Neural-network predictions for real and hypothetical materials (not simulated directly):

compound; space group; method; formation energy [eV/atom]
Ta₄Ni; Pma2; ML-r²SCAN; -0.1
RaSr₇W₇MoO₃₂; C2; ML-r²SCANh; -2.8
In5P3Po3; Pc; ML-r²SCAN+rVV10; -0.3
Sr₅Al₁₀Fe₉Ir₆; Cmmm; ML-r²SCAN; -0.4
Ti₃Cu₂O; P4₁32; ML-r²SCAN; -1.0
Cr₂ZrGeS₆; Fdd2; ML-r²SCAN; -1.1
LiIn₇Ag₇BSe₁₆; P-1; ML-r²SCANh; -0.5
CaLa₂GaO; P4/mmm; ML-r²SCAN; -1.5
TaNbPdIr; Pmmm; ML-r²SCAN; -0.5
Zn₂OS; P3; ML-r²SCAN+rVV10; -1.2
KHSiO3; Cmce; ML-r²SCAN; -2.3
AgIn2AsTe2; I-4m2; ML-r²SCAN; -0.4
Ba4InNb3O12; Im-3m; ML-r²SCAN; -3.0
Ba₅(AsO₄)₃S; P2₁/m; ML-r²SCAN; -2.5
Au₂XeF₁₀; P-1; ML-r²SCAN+U+rVV10; -1.0
Ba₂InAlTe₅; Cmc2₁; ML-r²SCAN+rVV10; -1.2